Estimated by a model fitted to DFT

crystal & theory & remark & work of separation [J/m²] \\
\hline
film of hexagonal NbN (101̄2) on Mo₃B₂ (110) & ML-predicted r²SCAN+rVV10 & - & 4.71 \\
I41/amd Mo2N(101) on Pm-3m HfRu(110) & ML-predicted r²SCAN+rVV10 & - & 4.68 \\
P4/mcc NbTe4(100) on Pm-3m BaZrO3(100) & ML-predicted r²SCAN+rVV10 & this method failed a lab check: work of separation & 0.48 \\
Cmc21 Mg2PN3(100) on P21212 As2SO6(001) & ML-predicted r²SCAN+rVV10 & - & 0.64 \\
film of 1T'-MoTe₂ (001) on AlGaN₂ (110) [wurtzite (10-10)] & ML-predicted r²SCAN+rVV10 & this method failed a lab check: work of separation & 0.46 \\
film of ZrRu (110) on KCl (100) & ML-predicted r²SCAN+rVV10 & this method failed a lab check: work of separation & 0.5 \\
film of TaS₂ (0001) on WP₂ (111) & ML-predicted r²SCAN+rVV10 & - & 1.07 \\
film of ZrS (001) on Cu₂GeTe₃ (121) & ML-predicted r²SCAN+rVV10 & - & 0.7 \\